Estimated by a model fitted to DFT

MoB(001) [I4_1/amd] on top of Mo2N(101) [I4_1/amd] was studied in estimated r2SCAN+rVV10, where its work of separation equals 4.99 J m-2.
Within estimated r2SCAN+rVV10, Ag(110) [Fm-3m] on top of NiSb(0001) [P6_3/mmc] is found to have a work of separation of 2.34 J m-2.
Er(0001) [P6_3/mmc] on top of ZrO2(111) [Fm-3m] was studied in estimated r2SCAN+rVV10 (remark: this method failed a lab check: work of separation), where its work of separation equals 2.32 J m-2.
ScB12(100) [Fm-3m] on top of NdCd(100) [Pm-3m] was studied in estimated r2SCAN+rVV10, where its work of separation equals 4.17 J m-2.
Within estimated r2SCAN+rVV10, HfSi(001) [Pnma] on top of CoSi2(110) [Fm-3m] is found to have a work of separation of 2.84 J m-2.
Within estimated r2SCAN+rVV10, MoB(001) [I4_1/amd] on top of NaRhO2(10-14) [R-3m] (remark: this method failed a lab check: work of separation) is found to have a work of separation of 2.66 J m-2.
Pbca HfO2(011) on P63/mmc CuAlO2(11-20) was studied in estimated r2SCAN+rVV10, where its work of separation equals 1.75 J m-2.
Within estimated r2SCAN+rVV10, MoP(10-10) [P-6m2] on top of Cu3Sn(001) [Pmmn] is found to have a work of separation of 1.65 J m-2.